Surrogate-model predictions

Compound	Theory	Remark	W_sep [J m⁻²]
L12 HfIr3(111)/L10 NbIr(101) stack	estimated r²SCAN+rVV10	-	5.89
scheelite-structured BaWO4(101) covered by TiAl(101)	estimated r²SCAN+rVV10	this method failed a lab check: a work of adhesion's change between two substrates	0.66
tetragonal Nb3Si2(110)/tetragonal BaTiO3(110) stack	estimated r²SCAN+rVV10	this method failed a lab check: work of separation	2.13
α-Ta(100)/fcc Rh(100) stack	estimated r²SCAN+rVV10	-	5.58
fluorite-structured BaF2(110) covered by Na(110)	estimated r²SCAN+rVV10	this method failed a lab check: a work of adhesion's change between two substrates	0.37
orthorhombic SrNbO3(100)/monoclinic La2Si2O7(011) stack	estimated r²SCAN+rVV10	this method failed a lab check: work of separation	1.21
FeB-type ZrGe(110)/cubic GaAs(110) stack	estimated r²SCAN+rVV10	this method failed a lab check: work of separation	1.47
fcc Pt(111)/orthorhombic IrGe(001) stack	estimated r²SCAN+rVV10	-	3.32